These calculated values have been blurred a little, so none is exact

We ran approximate r2SCAN on interstitial zirconium diffusion in GeO2 (space group P42/mnm) (rutile, charge +4) (remark: In r2SCAN a form with the displaced host atom further from the guest, or the host further rearranged, lies up to 0.6 eV below the lowest compact form) and found that its long-range migration barrier (in all three dimensions) is 1.88 eV.